However they are worded, all statements below give machine-learned estimates of the named method's results, not calculations or measurements. Some random noise has been added.

For the Al2V cluster in germanium after capturing interstitial Mn, the estimated HSE06 capture energy (drop in energy on adding one neutral interstitial to the neutral cluster) is 2.8 eV.
The estimated HSE06 pair binding energy (energy of the isolated neutral defects minus that of the neutral pair) for a defect pair in bixbyite Y2O3 with Se on the O sublattice next to one Te atom in place of a host O atom is about -0.15 eV.
The estimated r2SCAN+rVV10 value of the interfacial work of separation (both surfaces relaxed, impurity retained by the one that binds it more strongly) for V2C(111) (ζ-Fe2N structure) covered first with 1/3 ML of B and then with Cu(001) (remark: this method has passed no lab check, and failed one on pairs that react) is 4.1 J/m2.
We consider the interface between Al(111) and LiF(001) (rock salt structure) containing F at an areal density of 13.8 nm^-2 (remark: this method failed a lab check: a work of adhesion's change between two substrates), for which the estimated r2SCAN+rVV10 relaxed separation work is 0.4 J/m2.
Estimated r2SCAN interfacial work of separation (both surfaces relaxed, impurity retained by the one that binds it more strongly) for the Cd(0001)/B-ended aluminium diboride-type ScB2(11-21) interface after the addition of 13.1 atoms/nm² of S (remark: not checked against measurements): 0.65 J/m².
The short answer is that the estimated HSE06 neutral-pair binding energy for substitutional Al on the In site adjacent to the B interstitial in In2O3 (Ia-3) is 0.9 eV.
